Approximate values from a learned model (not simulated directly):

crystal, symmetry, case, functional, remark, result
BeP2N4, I-4, N self-interstitial (N(i)), ML-r2SCAN with HSE06 band edges, further charges may be stable, transition level above valence band (+1/0) 2.08 eV
cubic PrH2(111)/orthorhombic SrTa2O6(101), -, -, ML-r2SCAN+rVV10 with HSE06 band edges, this method failed a lab check; 4f levels left out, electron barrier 0.27 eV
P4/mmm PdHg(110) on P4/nmm PbClF(001), -, -, ML-r2SCAN+rVV10 with HSE06 band edges, this method failed a lab check, electron barrier 0.66 eV
Ag2(SH)(SeH), Pmc21, -, ML-r²SCAN, -, hole mass 0.74 m_e